formula	functional	remark	threshold shift [V]
a-SiO2/(U,Zr)O_x/a-HfO2 (U:Zr = 75:25 in the interlayer)	ML-r2SCAN	a learned potential made the glass; this method failed a lab check; the HfO2 is largely crystalline	-0.202
a-SiO2/(Lu,B)O_x/a-HfO2 (Lu:B = 75:25 in the interlayer)	ML-r2SCAN	a learned potential made the glass; this method failed a lab check; the HfO2 is largely crystalline	-0.204
a-SiO2/(Sr,Ga)O_x/a-HfO2 (Sr:Ga = 75:25 in the interlayer)	ML-r2SCAN	a learned potential made the glass; this method failed a lab check; the HfO2 is largely crystalline	-0.889
MoO_x-inserted amorphous SiO2/HfO2 at a cation dose of 3.6×10¹⁴ cm⁻²	ML-r2SCAN	a learned potential made the glass; this method failed a lab check; the HfO2 is largely crystalline	-0.245
TlO_x-inserted amorphous SiO2/HfO2 at a cation dose of 10.9×10¹⁴ cm⁻²	ML-r2SCAN	a learned potential made the glass; this method failed a lab check; the HfO2 is largely crystalline	-1.157
a-SiO2/(Li,Sm)O_x/a-HfO2 (Li:Sm = 75:25 in the interlayer)	ML-r2SCAN	a learned potential made the glass; this method failed a lab check; the HfO2 is largely crystalline	-0.779
a-SiO2/(Dy,Na)O_x/a-HfO2 (Dy:Na = 75:25 in the interlayer)	ML-r2SCAN	a learned potential made the glass; this method failed a lab check; the HfO2 is largely crystalline	-0.805
a-SiO2/(Ce,Dy)O_x/a-HfO2 (Ce:Dy = 50:50 in the interlayer)	ML-r2SCAN	a learned potential made the glass; this method failed a lab check; the HfO2 is largely crystalline	-0.445